HfPd2ThAs in No. 123 by ML-r2SCAN -> stiffness coefficient c11 194 GPa
Ga2Rh4La3 in No. 12 by ML-r2SCAN -> stiffness coefficient c11 118 GPa